Estimates for ideal, clean interfaces

{"formula": "ZrSi(010)/YbIn(111) stack", "xc": "ML-predicted r2SCAN+rVV10", "ideal work of separation (W_sep) [J/m^2]": 2}